# Approximate values from a learned model for real and hypothetical materials (not simulated directly)

Calculations on a-Zr0.52Hf0.48O1.455N0.364 with ML-r2SCAN+rVV10 (remark: a learned potential made the glass) yield an E-modulus of 152 GPa. Calculations on the point defect S_Hg in ordered Hg0.25Zn0.75S (P-43m) with ML-r2SCAN+rVV10 with HSE06 band edges (remark: further charges may be stable) yield a (0/+1) CTL above the VBM of 0.66 eV. With ML-r2SCAN+rVV10 with HSE06 band edges, we obtain for a Hf(0001)/MgBr2(0001) stack, fit 2 (remark: this method failed a lab check) an n-type Schottky barrier of 0.99 eV. With ML-r2SCAN, we obtain for Sm2Mo2N3 (C2/m) a ρ(300 K) of 63 μΩ cm.